Output of a DFT surrogate

## Fr2Ag2PdS4 (space group C2/m)
ML-r2SCAN results
energy of cohesion: 3.17 eV atom⁻¹

## YAu4Pt4 (space group I4/mmm)
ML-r2SCAN results
energy of cohesion: 4.91 eV atom⁻¹

## Mg2BiI (space group I-42d)
ML-r²SCAN+rVV10 results
energy of cohesion: 2.47 eV atom⁻¹

## ZrMgSi2 (space group Pbam)
ML-r2SCAN results
energy of cohesion: 4.68 eV atom⁻¹

## PtCu7Si8 (space group P-1)
ML-r2SCAN results
energy of cohesion: 4.46 eV atom⁻¹

## Sc2ZnBaC (space group P4/mmm)
ML-r2SCAN results
energy of cohesion: 4.11 eV atom⁻¹

## Y6Lu4Sc5Co5 (space group Immm)
ML-r2SCAN results
energy of cohesion: 4.35 eV atom⁻¹

## GdIrGe2 (space group Immm)
ML-r2SCAN results
energy of cohesion: 5.61 eV atom⁻¹

## C21H21NO (space group P1)
ML-r²SCAN+rVV10 results
energy of cohesion: 5.03 eV atom⁻¹

## Lu9Pu3ZnIn3Ir (space group P2_1/c)
ML-r2SCAN results
energy of cohesion: 4.31 eV atom⁻¹

## Mo5Pd5PtRhAu12 (space group Immm)
ML-r2SCAN results
energy of cohesion: 4.20 eV atom⁻¹

## RbAgMoSe4 (space group I-4)
ML-r²SCAN+rVV10 results
energy of cohesion: 3.56 eV atom⁻¹

## Sc3KAs2Se2 (space group P-62m)
ML-r2SCAN results
energy of cohesion: 4.61 eV atom⁻¹

## Pt2GaN (space group P2_1/m)
ML-r2SCAN results
energy of cohesion: 4.93 eV atom⁻¹

## BaZn10Ag2 (space group Fmmm)
ML-r2SCAN results
energy of cohesion: 1.81 eV atom⁻¹

## Li3N (space group P6/mmm)
ML-r2SCAN results
energy of cohesion: 2.84 eV atom⁻¹